Surrogate-model predictions

Within ML-estimated HSE06, the Hf_Ga-N_i pair in cubic GaP is found to have a neutral-state association energy of 2.18 eV. Within ML-estimated HSE06, the nearest-neighbour pair of the H interstitial and the C-on-W substitution in 2H-WS2 is found to have a Fermi-level-dependent binding energy at mid-gap of 2.64 eV.